Machine-learning estimates, not calculations

- Immm V3B4(112) on F-43m CdS(111)A: ML-r2SCAN+rVV10 (remark: this method failed a lab check: work of separation) work of separation 1.5 J/m²
- Ca3GeO(011) on a ZnO(0001)A substrate: ML-r2SCAN+rVV10 work of separation 3.2 J/m²
- TaNi3(100) on a Ta(110) substrate: ML-r2SCAN+rVV10 work of separation 5.2 J/m²
- CuGaSe2(101) on a LiZnP(110) substrate: ML-r2SCAN+rVV10 work of separation 0.7 J/m²
- TiSi(001) on a PdSi(101) substrate: ML-r2SCAN+rVV10 work of separation 2.5 J/m²
- PaIr3(110) on a Nd2S3(101) substrate: ML-r2SCAN+rVV10 (remark: this method failed a lab check: work of separation) work of separation 2.1 J/m²
- Ca3SnO(110) on a Ca3GeO(121) substrate: ML-r2SCAN+rVV10 work of separation 2.1 J/m²
- AgInSe2(110) on a Cs2PbCl6(110) substrate: ML-r2SCAN+rVV10 work of separation 0.2 J/m²
- P63/mmc Ti(10-11) on P63/mmc K3Sb(0001): ML-r2SCAN+rVV10 (remark: this method failed a lab check: work of separation) work of separation 0.9 J/m²
- Zr(0001) on a GeAsSe(001) substrate: ML-r2SCAN+rVV10 (remark: this method failed a lab check: work of separation) work of separation 2.5 J/m²
- Cmcm Pd3S(110) on P-3m1 SnS2(0001): ML-r2SCAN+rVV10 (remark: this method failed a lab check: work of separation) work of separation 1.1 J/m²
- TiAl(101)–AlN(11−20) interface: ML-r2SCAN+rVV10 (remark: this method failed its lab check) work of separation 2.3 J/m²
- Ta2Si(112) on a ZnTe(111)B substrate: ML-r2SCAN+rVV10 (remark: this method failed a lab check: work of separation) work of separation 1.7 J/m²
- P63/mmc Hf(0001) on I4/mcm Ni2B(211): ML-r2SCAN+rVV10 work of separation 5.1 J/m²
- P-6m2 MoP(10-10) on C2/m Ni3Sn4(20-1): ML-r2SCAN+rVV10 work of separation 2 J/m²
- In(001) on a TiW(111) [bcc (111)] substrate: ML-r2SCAN+rVV10 work of separation 2.8 J/m²
- Fe2B(101) on a VH2(110) substrate: ML-r2SCAN+rVV10 work of separation 3.5 J/m²
- SrMg(111) on a La2GeI2(0001) substrate: ML-r2SCAN+rVV10 (remark: this method failed a lab check: work of separation) work of separation 0.6 J/m²
- P21/m NbSe3(001) on F-43m CdSe(110): ML-r2SCAN+rVV10 (remark: this method failed a lab check: work of separation) work of separation 0.3 J/m²
- Ba(110)–tetragonal zirconia-structured ZrO2(101) interface: ML-r2SCAN+rVV10 (remark: this method failed a lab check: a work of adhesion's change between two substrates) work of separation 1 J/m²
- LaGaO3(110) on a ZnF2(101) substrate: ML-r2SCAN+rVV10 work of separation 1.4 J/m²
- Nb3Al2C(100) on a Ru(0001) substrate: ML-r2SCAN+rVV10 work of separation 4.6 J/m²
- Ti(0001) on a HfSiS(001) substrate: ML-r2SCAN+rVV10 work of separation 2.8 J/m²
- TiAl3(001) on a KTaO3(110) substrate: ML-r2SCAN+rVV10 (remark: this method failed a lab check: work of separation) work of separation 1.7 J/m²